Estimates for ideal, clean interfaces

Task: estimate the estimated r2SCAN+rVV10 result for rhombohedral Sb2Te2Se(0001) with a body-centered cubic Nb(110) overlayer (remark: this method failed a lab check: work of separation).
Answer: interfacial work of separation 2.11 J/m2

Q: What does estimated r2SCAN+rVV10 give for cubic Cu3NbS4(110) with an orthorhombic Sr2Nb2O7(010) overlayer?
A: The interfacial work of separation is 0.95 J/m2.

Q: What does estimated r2SCAN+rVV10 give for cubic PbSe(110) with a monoclinic BaBiO3(10-1) overlayer?
A: The interfacial work of separation is 0.83 J/m2.

Q: What does estimated r2SCAN+rVV10 give for cubic ScPt3(100) with a hexagonal SrAg5(10-10) overlayer?
A: The interfacial work of separation is 2.84 J/m2.

Q: What does estimated r2SCAN+rVV10 give for monoclinic NiPS3(001) with a hexagonal K3P(10-10) overlayer?
A: The interfacial work of separation is 0.6 J/m2.

Q: What does estimated r2SCAN+rVV10 give for V(110) deposited on fluorite-type CdF2(111) (remark: this method failed a lab check: a work of adhesion's change between two substrates)?
A: The interfacial work of separation is 2.34 J/m2.

Task: estimate the estimated r2SCAN+rVV10 result for cubic Xe(100) with a trirutile-type Bi2MgO6(100) overlayer.
Answer: interfacial work of separation 0.2 J/m2

Q: What does estimated r2SCAN+rVV10 give for face-centered cubic Pt(110) with a rhombohedral Pt3Te4(0001) overlayer?
A: The interfacial work of separation is 2.21 J/m2.